B$_{4}$Na$_{3}$O$_{12}$Y$_{3}$ (P6$_{3}$mc, No. 186) by ML-r²SCAN -> hole effective mass 2.57 m_0